Neural-network predictions for real and hypothetical materials (not simulated directly).

With ML-r²SCAN, we obtain for Sc2MgZrNi4 [#166] a reflection dip wavelength λ_dip of 568 nm. With ML-r²SCAN, we obtain for BaCu2As2 [#139] a reflection dip wavelength λ_dip of 480 nm.